Learned estimates of DFT results (not simulated directly)

Y4Pt3Zn (Imm2) by ML-r²SCAN → smallest intraband plasma frequency 2.3 eV
NiCoCrNbO6 (R3, #146) by ML-DD-r2SCANH → DD-r²SCANH direct–fundamental gap difference Eg,dir − Eg 0.04 eV
Ag6F5 (C2/m, #12) by ML-r²SCAN → C66 15 GPa
Pd(001) on LiGaO2(100) (β-NaFeO2 structure) by ML-r2SCAN+rVV10 (remark: this method failed a lab check) → contact angle 97 deg